Within ML-r²SCAN+rVV10, the Mo (111)/monolayer InSe contact is found to have a rigid work of separation of 4.24 J m-2. Within ML-r²SCAN+rVV10, the Os (10-10)/monolayer arsenene contact is found to have a rigid work of separation of 3.22 J m-2. monolayer HfSe2 on Ca2N was studied in ML-r²SCAN+rVV10, where its rigid work of separation equals 1.83 J m-2. the Ir (100)/monolayer GaTe contact was studied in ML-r²SCAN+rVV10, where its rigid work of separation equals 1.63 J m-2.